According to ML-r²SCAN+rVV10, ZnNiSr2 (space group R3m) has a predicted bandgap energy of 0.0 eV.

According to ML-r²SCAN+U, TiLa2BaO5 (space group Immm) has a plasma frequency of 0.9 eV.